Surrogate-model predictions

compound; space group; case; theory; remark; result
rock-salt magnesium oxide; -; Ca substitutional on Mg complexed with a Te substitutional on O (Ca_{Mg}–Te_{O}); surrogate hybrid DFT (HSE06); shallow levels aren't counted; transition level above valence band (+1/0) 1.7 eV
CuAu-type InGaAs2; -; P substitutional on Ga complexed with a Ti substitutional on Ga (P_{Ga}–Ti_{Ga}), ordered alloy structure; ML-estimated hybrid DFT (HSE06); -; binding energy (positive if they attract) (between neutral defects) 0.2 eV
wurtzite ZnO; P63mc; vacancy of O next to interstitial C; ML-hybrid DFT (HSE06); shallow levels aren't counted; transition level above valence band (+4/+2) 0.1 eV
diamond-cubic Ge; Fd-3m; interstitial Li next to interstitial Li; ML-hybrid DFT (HSE06); shallow levels aren't counted; transition level above valence band (+2/0) 0.63 eV
IGZO (InGaZnO4); No. 10; Mg substitutional on Zn complexed with an Y substitutional on In (Mg_{Zn}–Y_{In}), ordered alloy structure; surrogate hybrid DFT (HSE06); -; binding energy (positive if they attract) (between neutral defects) 0.02 eV
alpha-aluminum oxide; No. 167; Ca substitutional on Al complexed with an O self-interstitial (Ca_{Al}–O_{i}); estimated hybrid DFT (HSE06); shallow levels aren't counted; transition level above valence band (-1/-3) 4.65 eV
GaN; P63mc; F migration by the interstitial mechanism, wurtzite, charge +1; ML-estimated hybrid DFT (HSE06); -; migration barrier 2.29 eV
4H-silicon carbide; -; migration of the F_{C}–V_{C} pair, q=+1; ML-predicted DFT (r2SCAN); -; migration barrier 3.8 eV
cubic indium(III) oxide; -; Ba substitutional on In complexed with a N interstitial (Ba_{In}–N_{i}); estimated hybrid DFT (HSE06); -; binding energy (positive if they attract) (Fermi level at the conduction band's bottom) -0.02 eV
rhombohedral LAO; No. 167; W substitutional on La complexed with a vacancy on the O sublattice (W_{La}–V_{O}); ML-hybrid DFT (HSE06); -; binding energy (positive if they attract) (W_La(+1) + v_O(0) → W_La–v_O(+1)) 0.72 eV
cubic gallium arsenide; -; Mg substitutional on Ga complexed with a P substitutional on As (Mg_{Ga}–P_{As}); ML-hybrid DFT (HSE06); -; binding energy (positive if they attract) (between neutral defects) 0.19 eV
wurtzite aluminum nitride; -; migration of the P_{N}–V_{N} pair, q=+3; ML-estimated DFT (r2SCAN); -; migration barrier 3.11 eV
molybdenite (molybdenum disulphide); No. 194; N substitutional on S complexed with a Cr interstitial (N_{S}–Cr_{i}); surrogate hybrid DFT (HSE06); -; binding energy (positive if they attract) (N_S(-1) + Cr_i(+2) → N_S–Cr_i(+1)) 1.49 eV
ZnTe; F-43m; Hf on Zn's site next to interstitial N; estimated hybrid DFT (HSE06); -; binding energy (positive if they attract) (Hf_Zn(+2) + N_i(-1) → Hf_Zn–N_i(+1)) 1.21 eV
zircon-type hafnium silicate; -; Br diffusing interstitially, q=+3; ML-predicted hybrid DFT (HSE06); -; migration barrier 1.06 eV
rutile titanium dioxide; -; Mn substitutional on Ti complexed with a Nb substitutional on Ti (Mn_{Ti}–Nb_{Ti}); ML-predicted hybrid DFT (HSE06); -; binding energy (positive if they attract) (Mn_Ti(0) + Nb_Ti(+1) → Mn_Ti–Nb_Ti(+1)) 0.05 eV
cubic boron arsenide; -; As on the B site complexed with a Hf substitutional on B (As_{B}–Hf_{B}); surrogate hybrid DFT (HSE06); shallow levels aren't counted; transition level above valence band (+2/+1) 0.77 eV
zinc-blende CdTe; F-43m; B on Cd's site next to interstitial Cu; ML-hybrid DFT (HSE06); -; binding energy (positive if they attract) (Fermi level at the valence band's top) -0.19 eV
orthorhombic disilicon dinitride oxide; -; Sn diffusing interstitially, q=0; ML-predicted DFT (r2SCAN); -; migration barrier 0.82 eV
cubic Y2O3; Ia-3; Al on Y's site next to interstitial Be; surrogate hybrid DFT (HSE06); -; binding energy (positive if they attract) (Al_Y(0) + Be_i(0) → Al_Y–Be_i(0)) 0.74 eV
ferroelectric orthorhombic hafnia; -; Cu substitutional on Hf complexed with a Mo substitutional on Hf (Cu_{Hf}–Mo_{Hf}); estimated hybrid DFT (HSE06); -; binding energy (positive if they attract) (Cu_Hf(-3) + Mo_Hf(0) → Cu_Hf–Mo_Hf(-3)) 0.26 eV
ZrO2; P42/nmc; Ti migration by the interstitial mechanism, tetragonal, charge +3; ML-estimated hybrid DFT (HSE06); -; migration barrier 2.45 eV
cuprite copper(I) oxide; -; Co diffusing interstitially, q=+1; ML-estimated DFT (r2SCAN); -; migration barrier 0.64 eV
diamond cubic silicon; -; substitutional N dopant complexed with a Na interstitial (N_{Si}–Na_{i}); estimated hybrid DFT (HSE06); shallow levels aren't counted; transition level above valence band (+1/0) 0.07 eV